Learned estimates of DFT results for possibly hypothetical materials

compound & space group & functional & remark & highest zone-center phonon [cm-1] \\
\hline
monoclinic Br2NiO6 & P2_1 & ML-r²SCAN+U & without LO-TO splitting & 852 \\